Estimated by a model fitted to DFT

ML-r2SCAN+rVV10 run on Cmcm V2B3(010) on I-42d MgGeP2(001) (remark: this method failed a lab check: work of separation) finished: work of separation = 3.6 J/m2
ML-r2SCAN+rVV10 run on NdB6(111)/LaH2(110) interface finished: work of separation = 1.26 J/m2
ML-r2SCAN+rVV10 run on R-3m Ti8C5(0001) on P63/mmc V2GaC(0001) finished: work of separation = 6.31 J/m2
ML-r2SCAN+rVV10 run on Pnnm Bi2O2S(110) on P63mc ZnS(10-10) finished: work of separation = 0.66 J/m2
ML-r2SCAN+rVV10 run on Ba3SnO(110)/Ag(110) interface finished: work of separation = 1.26 J/m2
ML-r2SCAN+rVV10 run on Zr2Ni(110)/BeO(10-10) interface (remark: this method failed a lab check: work of separation) finished: work of separation = 2.15 J/m2
ML-r2SCAN+rVV10 run on TiSi(001)/ε-GaSe(0001) interface (remark: this method failed a lab check: work of separation) finished: work of separation = 0.71 J/m2
ML-r2SCAN+rVV10 run on PtTe(0001)/Ti2GaC(0001) interface finished: work of separation = 2.75 J/m2
ML-r2SCAN+rVV10 run on ZrN(001)–NiAl(110) interface (remark: this method has passed no lab check, and failed one on pairs that react) finished: work of separation = 2.36 J/m2
ML-r2SCAN+rVV10 run on Pm-3m ZrRh3(111) on Fd-3m SrPd2(111) finished: work of separation = 2.91 J/m2
ML-r2SCAN+rVV10 run on MoC(10−11)–Cu(001) interface (remark: this method has passed no lab check, and failed one on pairs that react) finished: work of separation = 3.22 J/m2
ML-r2SCAN+rVV10 run on SrF2(110)/Lu2Ti2O7(110) interface finished: work of separation = 0.83 J/m2